Rough figures, taken from calculations and perturbed at random.

With the approximate dielectric-dependent hybrid+SOC functional, the VBM of SrHf0.75Ti0.25O3 relative to CaZrO3 for SrHf0.75Ti0.25O3/CaZrO3 on a (001) KTaO3 substrate works out to about 0.0 eV.
For a pair made of a S substitutional on As and a Si substitutional on As in zinc-blende gallium arsenide, the complex binding energy (isolated defects minus complex) for neutral defects at the approximate HSE level of theory is about 1.44 eV.
If approximate r2SCAN with HSE06 band edges is used for YSb on InGaAs2(001) (remark: this method failed a lab check: a barrier's change between two contacts on one III–V crystal; this method failed a lab check: a barrier's change between two nitrides or other such compounds on Si or Ge), the resulting Schottky barrier height for electrons is -0.38 eV.
At the approximate r2SCAN+rVV10 with HSE06 band edges level, the VBM of PtTe2 relative to In2Se3-oct for the 2D heterostructure In2Se3-oct/PtTe2 (remark: unreliable, as it has next to no gap; this method failed a lab check: barrier for holes) is 1.67 eV.
Checked the approximate r²SCAN E(impurity in Ge) − E(impurity in Si) for antimony occupying Ge or Si lattice sites at the interface of germanium on (111)-oriented silicon (sheet concentration of 1.95×10¹⁴ atoms/cm²) and got about 0.22 eV.
Here the diffusion activation energy for vanadium migration by the vacancy mechanism in Ti (P63/mmc, hcp, on Ti's site, paired with a vacancy of Ti) (remark: The search reached its limit of time before it had tried every likely hop, so a lower path is likelier than usual) is given by approximate r²SCAN as 2.85 eV.
[approximate HSE06+SOC] The electron Schottky barrier shift ΔφBn for the S-for-Si substitution in layer 3 of a-Ti0.33(Si,Ge)0.67/Si0.5Ge0.5 interface sample 4 (site 1, NN: 3 Ge + 1 Si) is -0.7 eV.
Estimated CBM of ZnSe relative to Ge0.9375Sn0.0625 for Ge0.9375Sn0.0625/ZnSe on a (110) Ge0.9375Sn0.0625 substrate (remark: this method failed a lab check: barrier for electrons) (approximate HSE06+SOC): about 0.1 eV.
Note on Ge in place of Al or Ga at the interface of Al0.5Ga0.5As on GaAs(001) (1.56×10¹⁴ per cm²): ΔE for solute transfer (bulk GaAs → bulk Al0.5Ga0.5As) with approximate HSE is about 0.03 eV.
Based on approximate r2SCAN+rVV10 with HSE06 band edges, the VBM of Zr3GeO8 relative to ZnP2 for Zr3GeO8(001) grown on ZnP2(001) is estimated at about -3.5 eV.
Entry for tin substituted for gallium or indium at the interface between In0.5Ga0.5As and the InP(001) substrate (sheet concentration of 1.43×10¹⁴ atoms/cm²): approximate HSE segregation energy from bulk In0.5Ga0.5As = 0.0 eV.
